formula, space group, case, theory, remark, result
Ga6PtRh5, No. 71, -, ML-r2SCAN meta-GGA, -, ΔEf -0.64 eV per atom
SrNiGe3, No. 147, -, ML-r2SCAN meta-GGA, -, plasma frequency 3.80 eV
Sr2RhHfO6(001), No. 14, -, ML-r2SCAN meta-GGA, -, surface energy per unit area 1.35 J/m2
AgCaBiF6, Cmcm, (131) surface, ML-r2SCAN meta-GGA, -, surface energy per unit area 0.41 J/m2
"amorphous SiO2–B2O3–ZrO2 (77.2 mol% SiO2, 8.7 mol% B2O3, 14.1 mol% ZrO2)", -, -, ML-r2SCAN meta-GGA, a learned potential made the glass, static relative permittivity εr 4.79
amorphous Si0.46Al0.43Sc0.11O0.98N0.5, -, -, ML-r2SCAN meta-GGA, a learned potential made the glass, estimated electronic band gap taking tail states into account 3.13 eV
Ag2MgGeSeS3, Cm, at 300 K, ML-r2SCAN meta-GGA, -, monoisotopic lattice thermal conductivity 0.81 W/(m·K)
NiPtSb4, P2/m, -, ML-r²SCAN+rVV10, -, bulk modulus K 106 GPa